Estimates for ideal, clean interfaces

{"formula": "Ti(0001)/Li3PO4(010)", "xc": "surrogate r²SCAN+rVV10", "remark": "this method failed a lab check: a work of adhesion's change between two substrates", "interface separation energy [J/m2]": 0.97}
{"formula": "Fm-3m HfB12(100) on Fm-3m KBr(100)", "xc": "surrogate r²SCAN+rVV10", "remark": "this method failed a lab check: work of separation", "work of separation per unit area [J/m2]": 0.43}
{"formula": "Fm-3m MgO(100) on I4/mmm Rb2CaH4(001)", "xc": "surrogate r²SCAN+rVV10", "work of separation per unit area [J/m2]": 0.28}
{"formula": "VNi3(112) [I4/mmm]/VTc(111) [Pm-3m]", "xc": "surrogate r²SCAN+rVV10", "work of separation per unit area [J/m2]": 4.45}
{"formula": "NdZn(110) [Pm-3m]/HfO2(210) [Pca21]", "xc": "surrogate r²SCAN+rVV10", "remark": "this method failed a lab check: work of separation", "work of separation per unit area [J/m2]": 1.65}
{"formula": "Ta5B6(010) [Cmmm]/GeO2(100) [P42/mnm]", "xc": "surrogate r²SCAN+rVV10", "remark": "this method failed a lab check: work of separation", "work of separation per unit area [J/m2]": 1.99}
{"formula": "YZn(100) [Pm-3m]/TeO2(100) [P41212]", "xc": "surrogate r²SCAN+rVV10", "remark": "this method failed a lab check: work of separation", "work of separation per unit area [J/m2]": 5.27}
{"formula": "Y2BiO2(001) [I4/mmm]/CoSn2(110) [I4/mcm]", "xc": "surrogate r²SCAN+rVV10", "work of separation per unit area [J/m2]": 2.21}
{"formula": "Pm-3n Mo3Ga(110) on Pm-3m ScPd3(110)", "xc": "surrogate r²SCAN+rVV10", "work of separation per unit area [J/m2]": 4.5}
{"formula": "Ge(100) [Fd-3m]/NdSF(001) [P4/nmm]", "xc": "surrogate r²SCAN+rVV10", "work of separation per unit area [J/m2]": 0.97}
{"formula": "P6/mmm YGa2(11-20) on R3m Sb2TeSe2(0001)", "xc": "surrogate r²SCAN+rVV10", "remark": "this method failed a lab check: work of separation", "work of separation per unit area [J/m2]": 0.7}
{"formula": "ZnAs(100) [Pbca]/CdSe(11-20) [P63mc]", "xc": "surrogate r²SCAN+rVV10", "work of separation per unit area [J/m2]": 0.64}
{"formula": "MgCu2(111) [Fd-3m]/Al(100) [Fm-3m]", "xc": "surrogate r²SCAN+rVV10", "work of separation per unit area [J/m2]": 3}
{"formula": "Fm-3m Co(100) on Fm-3m LiF(100)", "xc": "surrogate r²SCAN+rVV10", "remark": "this method failed a lab check: work of separation", "work of separation per unit area [J/m2]": 0.25}
{"formula": "Pt3Si(110) [C2/m]/ZrIr3(111) [Pm-3m]", "xc": "surrogate r²SCAN+rVV10", "work of separation per unit area [J/m2]": 4.74}
{"formula": "Mo3Ge(100) [Pm-3n]/HoTe(100) [Fm-3m]", "xc": "surrogate r²SCAN+rVV10", "work of separation per unit area [J/m2]": 2.04}